Rough figures, taken from calculations and perturbed at random

1. ferroelectric orthorhombic HfO2, substitutional F on the O site and the Hf monovacancy on neighbouring sites: approximate HSE06 (remark: F_O–v_Hf(-5) may not be converged; F_O–v_Hf can rearrange into a lower defect; v_Hf(-4) may not be converged; v_Hf can rearrange into a lower defect) binding energy when E_F lies at the conduction band's bottom 0.26 eV
2. alpha-Al2O3 (R-3c), Cl occupying one O site and an empty O lattice site side by side: approximate HSE06 +2/+1 thermodynamic level (from VBM) 3.29 eV